formula & space group & system & functional & remark & result \\
\hline
MgPtZn4 & F-43m & Mg and Pt on each other's sites, charge: 0 & ML-r2SCAN & - & formation energy of a close antisite pair 1.7 eV \\
cubic FeCo$_2$Ge & Fm$\bar{3}$m, #225 & neutral V$_\text{Fe}$, Fe-rich growth conditions & ML-r2SCAN & - & E$_f$ 1.1 eV \\
orthorhombic Au$_{12}$Cu$_2$FeHf$_4$Li$_3$ & Pmmm, #47 & (001) face & ML-r2SCAN & - & surface energy per unit area 1.1 J/m2 \\
amorphous 94.2SiO$_2$-3.7Na$_2$O-2.1Al$_2$O$_3$ (mol%) & - & - & ML-r2SCAN+rVV10 & a learned potential made the glass & modulus of elasticity in tension 67 GPa \\